Task: estimate the ML-r2SCAN result for amorphous Si52La27Ca21 oxide (remark: a learned potential made the glass).
Answer: predicted bandgap energy with band tails included 4.50 eV

Task: estimate the ML-HSE06 result for amorphous Si26.8Al11.5O43.2N18.5 (remark: a learned potential made the glass).
Answer: predicted bandgap energy with band tails included 4.73 eV

Q: What does ML-r2SCAN+D3 give for amorphous As27Si12S35Se26 (remark: a learned potential made the glass)?
A: The predicted E_g excluding tail states is 2.12 eV.

Q: What does ML-r2SCAN give for amorphous Si54Ti46 oxynitride with 14% N (remark: a learned potential made the glass)?
A: The predicted bandgap energy with band tails included is 2.31 eV.

Q: What does ML-HSE06 give for amorphous Si23.3Mg16.9O52.7N7.2 (remark: a learned potential made the glass)?
A: The predicted bandgap energy with band tails included is 4.62 eV.

Q: What does ML-r2SCAN+D3 give for amorphous S-Ga-Ge-Si (19 at.% Ga, 9 at.% Ge and 8 at.% Si, balance S) (remark: a learned potential made the glass)?
A: The predicted E_g excluding tail states is 2.33 eV.

Q: What does ML-r2SCAN give for amorphous S oxynitride with 28% N (remark: a learned potential made the glass)?
A: The predicted bandgap energy with band tails included is 2.98 eV.

Task: estimate the ML-HSE06 result for amorphous Ge24Sb29Se28Te19 (remark: a learned potential made the glass).
Answer: predicted E_g excluding tail states 1.41 eV

Q: What does ML-r2SCAN give for amorphous Ta41Y31Si28 oxide (remark: a learned potential made the glass)?
A: The predicted bandgap energy with band tails included is 3.98 eV.

Task: estimate the ML-HSE06 result for amorphous silicon scandium titanium oxide (Si0.63Sc0.31Ti0.06O1.845) (remark: a learned potential made the glass).
Answer: predicted bandgap energy with band tails included 4.99 eV

Q: What does ML-HSE06 give for amorphous silicon scandium oxide (Si0.69Sc0.31O1.845) (remark: a learned potential made the glass)?
A: The predicted bandgap energy with band tails included is 5.63 eV.

Q: What does ML-HSE06 give for amorphous Al18Si15.5Sr7.4O46.7N12.4 (remark: a learned potential made the glass)?
A: The predicted bandgap energy with band tails included is 4.32 eV.

Task: estimate the ML-HSE06 result for amorphous tantalum silicon oxide (Ta0.64Si0.36O2.32) (remark: a learned potential made the glass).
Answer: predicted bandgap energy with band tails included 4.90 eV

Q: What does ML-HSE06 give for amorphous S33As42Te25 (remark: a learned potential made the glass)?
A: The predicted E_g excluding tail states is 1.83 eV.

Task: estimate the ML-HSE06 result for amorphous S-Si (29 at.% Si, balance S) (remark: a learned potential made the glass).
Answer: predicted E_g excluding tail states 3.86 eV

Task: estimate the ML-r2SCAN result for amorphous Si81Sc19 oxynitride with 12% N (remark: a learned potential made the glass).
Answer: predicted bandgap energy with band tails included 3.63 eV